Learned estimates of DFT results for real and hypothetical materials (not calculations).

formula & space group & case & method & surface energy [J/m2] \\
\hline
AlBeHo (101) surface & Pnma, No. 62 & - & ML-GGA-PBEsol & 1.38 \\
Hf$_{6}$O$_{3}$N$_{6}$ (012) surface & P2$_{1}$, No. 4 & - & ML-r2SCAN+rVV10 & 1.86 \\
Be$_{4}$Nd$_{6}$Si$_{3}$Sb$_{8}$ (0001) surface & P321, No. 150 & - & ML-r2SCAN+rVV10 & 0.94 \\
SrAu3Zn2 & P6/mmm & (20-21) surface & ML-r²SCAN & 0.84 \\
Mg$_{3}$P$_{2}$ (01$\bar{1}$4) surface & P$\bar{3}$m1, No. 164 & - & ML-r²SCAN & 0.73 \\
MoBr$_{2}$F$_{2}$ (110) surface & Cmce, No. 64 & - & ML-r2SCAN+U & 0.10 \\
GaRaH$_{5}$ (30$\bar{2}$) surface & P2$_{1}$, No. 4 & - & ML-r²SCAN & 0.28 \\
Pb$_{2}$Hf$_{5}$B$_{8}$ (20$\bar{2}$5) surface & R$\bar{3}$m, No. 166 & - & ML-r²SCAN & 1.80 \\
Al$_{4}$Mg$_{2}$BaGe$_{3}$As$_{10}$ (001) surface & I$\bar{4}$2m, No. 121 & - & ML-r²SCAN & 0.73 \\
InBrCl$_{2}$ (041) surface & Cccm, No. 66 & - & ML-r2SCAN+rVV10 & 0.15 \\
Hf$_{4}$LiN$_{5}$ (110) surface & Immm, No. 71 & - & ML-r²SCAN & 1.56 \\
SnSb$_{2}$Te$_{5}$Pt (11$\bar{1}$) surface & P2, No. 3 & - & ML-r2SCAN+rVV10 & 0.37 \\
CdNi (101) surface & P4/mmm, No. 123 & - & ML-r²SCAN & 1.15 \\
NbBr$_{3}$Cl (100) surface & C2/m, No. 12 & - & ML-r2SCAN+rVV10 & 0.13 \\
AlMo$_{2}$V$_{3}$ (110) surface & P4/mmm, No. 123 & - & ML-r²SCAN & 2.54 \\
Ca3Ag3MoAs4 & I4/mcm & (110) surface & ML-r²SCAN & 0.70 \\
IrPS (100) surface & P2$_{1}$3, No. 198 & - & ML-r2SCAN+rVV10 & 2.04 \\
C$_{3}$YSi$_{4}$O$_{13}$ (001) surface & P$\bar{4}$2m, No. 111 & - & ML-r²SCAN & 0.59 \\
Mo$_{4}$Zn$_{3}$Sb$_{2}$ (010) surface & P$\bar{1}$, No. 2 & - & ML-r2SCAN+rVV10 & 1.14 \\
HfGeP (001) surface & Pnma, No. 62 & - & ML-r²SCAN & 1.11 \\
Pd$_{8}$Se$_{2}$S (401) surface & C2/m, No. 12 & - & ML-r²SCAN & 0.77 \\
MgBeS2 & Pmn21 & (120) surface & ML-r²SCAN & 0.55 \\
BaSr2Eu2Fe4O12 & P-1 & (001) surface & ML-r2SCAN+U & 1.04 \\
OsY$_{2}$Ge$_{2}$ (20$\bar{1}$) surface & C2/m, No. 12 & - & ML-r2SCAN+rVV10 & 1.11 \\